# Neural-network predictions (not calculations)

crystal & symmetry & system & theory & remark & result \\
\hline
NiSiN2 & #33 & nitrogen-site vacancy & ML-DD-RSH-CAM & further charges may be stable & acceptor ionization energy (0/1-) 2.95 eV \\
Mg2SSe & Cm & (010) surface, from the bulk band edges & ML-r2SCAN+rVV10 & - & E_vac − E_VBM 6.56 eV \\